Machine-learning estimates, not calculations

Formula, Functional, Remark, Work of separation [J/m²]
MgGeP2 (100)/Zn2SnO4 (011) [spinel (111)], ML-estimated r2SCAN+rVV10, -, 2.58
Hf3Ge2 (100)/Hf5Ge3 (10-10), ML-estimated r2SCAN+rVV10, -, 3.47
P-6m2 LiPd(10-11) on R-3m B13C2(0001), ML-estimated r2SCAN+rVV10, -, 3.53
P42/mnm MoO2(100) on R-3c IrF3(10-14), ML-estimated r2SCAN+rVV10, this method failed a lab check: work of separation, 2.08
I4/mcm Ta2Ni(110) on Pm-3m RuAl(100), ML-estimated r2SCAN+rVV10, -, 6.89
Yb (100)/YPt2 (110), ML-estimated r2SCAN+rVV10, -, 3.09
InI (001)/RbCaF3 (100), ML-estimated r2SCAN+rVV10, -, 0.35
Ce(111) on ZrSi(210) (FeB structure), ML-estimated r2SCAN+rVV10, "this method has passed no lab check, and failed one on pairs that react", 2.66
Ir2Si (001)/LaZn (100), ML-estimated r2SCAN+rVV10, -, 3.52
NbSe2 (0001)/4H SiC (0001)A, ML-estimated r2SCAN+rVV10, this method failed a lab check: work of separation, 1.34
MoP2 (111)/β-Co (110), ML-estimated r2SCAN+rVV10, -, 3.57
LaMg2 (110)/Cr (100), ML-estimated r2SCAN+rVV10, -, 2.15
HoRh (111)/PdGe (101), ML-estimated r2SCAN+rVV10, -, 3.12
Pm-3m ScPt(110) on P63/mmc PtSb(10-10), ML-estimated r2SCAN+rVV10, -, 2.16
Nb (110)/zinc blende-structured BN (110), ML-estimated r2SCAN+rVV10, this method failed its lab check, 2.74
Pm-3m TiTc(100) on P63/mmc K3Bi(10-11), ML-estimated r2SCAN+rVV10, this method failed a lab check: work of separation, 1.26
WN (10-10)/MgB2 (10-11), ML-estimated r2SCAN+rVV10, -, 2.08
VB (001)/ZrPtGe (101), ML-estimated r2SCAN+rVV10, -, 3.97
RuO2 (100)/HfSiO4 (110), ML-estimated r2SCAN+rVV10, this method failed a lab check: work of separation, 1.89
ZrGe (110)/Pd (100), ML-estimated r2SCAN+rVV10, -, 4.02
Pd (111)/Ac (110), ML-estimated r2SCAN+rVV10, -, 3.85
cubic CuI (111)B/BaMg2Sb2 (0001), ML-estimated r2SCAN+rVV10, -, 0.57
Os (0001)/VC (001), ML-estimated r2SCAN+rVV10, "this method has passed no lab check, and failed one on pairs that react", 4.04
Ca2PI (0001)/Th2N2Te (102), ML-estimated r2SCAN+rVV10, -, 0.29